Crystal; Method; Remark; Unrelaxed W_ad [J/m^2]
largely disordered Zr3Ni/a-Al2O3 interface; ML-r2SCAN meta-GGA; a learned potential made the glass; 3.9